These calculated values have been blurred a little, so none is exact.

Density functional theory with approximate DFT (r2SCAN) puts the relative energy of the most stable configuration found at 4.65 Å separation (q = -2, closest pair set to zero) for a defect pair of an aluminum atom occupying a silicon lattice site and an yttrium atom occupying a hafnium lattice site (AlSi–YHf) in zircon-type HfSiO<sub>4</sub> at about -0.09 eV.
For Co-doped Ir at 500 K, approximate DFT (r2SCAN) gives the free energy of grain boundary segregation as about -0.21 eV.
Approximate DFT (r2SCAN) puts the segregation energy from bulk AlN for As in place of N at the interface of AlN on GaN(0001) (2.85×10¹⁴ per cm²) at -1.59 eV.
The CBM of GeO<sub>2</sub> relative to La<sub>2</sub>SiO<sub>5</sub> for the trigonal GeO<sub>2</sub>(10-11)/La<sub>2</sub>SiO<sub>5</sub>(100) interface, according to approximate r2SCAN+rVV10 with HSE06 band edges, is -2.2 eV.
According to approximate r2SCAN+rVV10 with HSE06 band edges, the CBM of Sr<sub>3</sub>SiO<sub>5</sub> relative to HfO<sub>2</sub> for the Sr<sub>3</sub>SiO<sub>5</sub>(101)/cubic HfO<sub>2</sub>(111) interface equals 0.99 eV.
The E<sub>c</sub> − E<sub>F</sub> at the interface for TaB on CdTe(001) (remark: this method failed its lab check), according to approximate r2SCAN with HSE06 band edges, is 0.5 eV.
